| Formula | Symmetry | System | Theory | Remark | Result |
|---|---|---|---|---|---|
| Pd1 Pt6 Ti2 | #12 | - | ML-DFT (r2SCAN) | - | plasma frequency ω_p 3.25 eV |
| a-Al11Ge34Se55 | - | - | ML-r²SCAN+rVV10 | a learned potential made the glass | density ρ 4.37 g cm⁻³ |
| Pm-3m YAg(110) on P-4m2 InGaAs2(100) [zincblende (110)] | - | - | ML-r²SCAN+rVV10 with HSE06 band edges | this method failed a lab check | n-SBH -0.07 eV |
| Hg1 Se3 Zn2 | #2 | neutral Hg-site vacancy, at the Hg-rich extreme | ML-DFT (r2SCAN) | - | E_f 2.04 eV |
| monolayer InSe on Zn(0001) | - | - | ML-r²SCAN+rVV10 | - | energy per unit area to separate the interface into unrelaxed slabs 0.35 J/m^2 |
| a-Sc2O3-MgO (49.3 mol% Sc2O3, balance MgO) | - | - | ML-DFT (r2SCAN) | a learned potential made the glass | static relative permittivity 17.1 |
| a-SiO2-P2O5 (32.5 mol% P2O5, balance SiO2) | - | - | ML-r²SCAN+rVV10 | a learned potential made the glass | density ρ 2.40 g cm⁻³ |
| (8-3-52)-oriented Mg1 Ru7 Sn6 surface | #148 | - | ML-DFT (r2SCAN) | - | work function 4.50 eV |